amorphous Li11Se77S12 by ML-r2SCAN+rVV10 (remark: a learned potential made the glass) => density (d) 4.0 g/cc
Sc2Co2CuNiC4 [Amm2] by ML-r2SCAN meta-GGA => bulk resistivity at room temperature 42 μΩ·cm
LaIn3O6 [P21/c] by ML-r2SCAN meta-GGA => bulk modulus K 154 GPa
Ba2Ca2Lu2NbSbO12 [P3] by ML-r2SCAN meta-GGA => shear modulus μ 72 GPa
amorphous Fe83Ta12P5 by ML-r2SCAN meta-GGA (remark: a learned potential made the glass; the modulus is about 15% above a fully relaxed glass's) => Young modulus 148 GPa
Ia-3 Sc2O3(100) on P63/mmc V2AlC(0001), fit 2 by ML-r2SCAN+rVV10 (remark: this method failed a lab check) => interface separation energy 2.2 J m⁻²
Sr2In3Sn3 [Pmmm] by ML-r2SCAN, quasi-harmonic to first order => mean linear thermal expansion coefficient at room temperature from r2SCAN 22 10⁻⁶/K
ScNi6Ge4 [R-3m] by ML-r2SCAN meta-GGA => shear modulus μ 43 GPa
Fd-3m zinc gallate (100) with a P63/mmc Pt2B(0001) overlayer by ML-r2SCAN+rVV10 with HSE06 band edges (remark: this method failed a lab check) => electron injection barrier 1.0 eV
InSn3Bi [Pnma] by ML-r2SCAN+rVV10, from the Fermi surface => average plasma frequency 4.7 eV
CaSiO3 [Pnma] by ML-r2SCAN meta-GGA (remark: without LO-TO splitting) => maximum zone-center phonon frequency (no LO-TO splitting) 874 cm⁻¹
zirconium(0001) on a hafnium silicate (100) substrate by ML-r2SCAN+rVV10 with HSE06 band edges => electron injection barrier 2.2 eV
Zn3Ir2Pd4Au(10-10) surface [P-6m2] by ML-RPBE => adsorption energy of atomic carbon at the GGA-RPBE level 2.7 eV
Sc4ZrZn [P4/mmm] by ML-r2SCAN meta-GGA => estimated E_g 0.0 eV
In0.875Al0.125As/MgSe on ZnTe(001) by ML-HSE06 + SOC (remark: this method failed a lab check) => band offset CBM(second layer) − CBM(first layer) 1.1 eV
Cs3AgGe2Se6 [P21/c] by ML-r2SCAN+rVV10 => hole effective mass m_p* 4 m0
As2Se3 [P21/c], O at the As position by ML-HSE06 hybrid DFT (remark: further charges may be stable) => (0/+1) charge transition level above the VBM 0.7 eV
Li(110) on KBr(001) (rock salt structure) by ML-r2SCAN+rVV10 with HSE06 band edges => electron injection barrier 0.9 eV
beryllium(0001) on a TiO2-terminated strontium titanate (001) substrate by ML-r2SCAN+rVV10 with HSE06 band edges => electron injection barrier 0.6 eV
Na3Po2RuO6 [C2/m] by ML-r2SCAN+U => estimated E_g 0.3 eV
PbSn0.75Ti0.25O3–calcium stannate heterointerface, (001) orientation, at the in-plane lattice constant of SrTiO3 by an ML model of a dielectric-dependent hybrid + SOC (remark: this method failed a lab check) => band offset CBM(second layer) − CBM(first layer) 0.4 eV
Cu3Ag [P21/m] by ML-r2SCAN meta-GGA => shear modulus μ 40 GPa
β-AlGaO3–β-(Al0.375Ga0.625)2O3 heterointerface, (001) orientation, at the in-plane lattice constant of β-In0.25Ga1.75O3 by an ML model of a dielectric-dependent hybrid + SOC (remark: this method failed a lab check) => band offset VBM(first layer) − VBM(second layer) 0.0 eV
LaMg2In [P4/mmm] by ML-r2SCAN meta-GGA => bulk modulus K 43 GPa